Surrogate-model predictions

[estimated HSE] bixbyite indium oxide, Na–Al defect pair (Na_In–Al_In) (remark: shallow levels aren't counted): transition level above valence band (+1/0) = 0.62 eV
[ML-HSE] tetragonal germanium dioxide, Ca–Be defect pair (Ca_Ge–Be_Ge) (remark: shallow levels aren't counted): transition level above valence band (-2/-3) = 2.2 eV
[surrogate HSE] monoclinic ZrO2 (space group P21/c), Ba on Zr's site next to interstitial F (remark: shallow levels aren't counted): transition level above valence band (0/-1) = 0.97 eV
[ML-HSE] cubic boron arsenide (space group F4̄3m), Mo–C defect pair (Mo_B–C_As) (remark: shallow levels aren't counted): transition level above valence band (+2/+1) = 0.57 eV